Q: What does ML-r²SCAN+U+rVV10 give for Sr(VCl₆)₂ (P-1)?
A: The estimated bandgap is 1.18 eV.